ML-r²SCAN predicts that AlHfPd₆ (P4/mmm) has a CIELAB lightness L* of 82.3. ML-r²SCAN gives InLa₄N₂Ru₂Sn (R3̄m) a CIELAB lightness L* of 76.6. ML-r2SCAN+rVV10 gives As₂CuNiPt₂ (P3̄m1) a CIELAB lightness L* of 80.8. ML-r²SCAN predicts that Ni₅Sn (P4/mmm) has a CIELAB lightness L* of 83.0.